Ba3MgW2O9 (barium magnesium tungsten oxide) (No. 5); ML-r2SCAN+U+rVV10; formation enthalpy -2.89 eV atom⁻¹
Zr6NS3 (No. 14); ML-r²SCAN; formation enthalpy -1.45 eV atom⁻¹
thallium niobate (TlNbO3) (No. 2); ML-r²SCAN; formation enthalpy -2.33 eV atom⁻¹
SrLa2Cu4Si4 (strontium lanthanum copper silicide) (No. 71); ML-r²SCAN; formation enthalpy -0.53 eV atom⁻¹
K4Rb5AgPtC4Cl5 (C2); ML-rev-vdW-DF2; formation enthalpy -1.00 eV atom⁻¹
Pr-Co-Zn compound Pr3Co3Zn (No. 87); ML-GGA-PBEsol; formation enthalpy -0.10 eV atom⁻¹
LiMg5ZnBi2Cl19 (No. 173); ML-r2SCAN+rVV10; formation enthalpy -1.82 eV atom⁻¹
Ca24Zn4CrV3O32 (I4/mmm); ML-r2SCAN+U; formation enthalpy -2.91 eV atom⁻¹